| Formula | Theory | Work per unit area to rigidly separate the interface [J/m^2] |
|---|---|---|
| 1L-MoTe2 contacted by Pd(110) | ML-r²SCAN+rVV10 | 1.70 |
| 1L-MoSSe (Se side down) contacted by Ni(110) | ML-r²SCAN+rVV10 | 1.41 |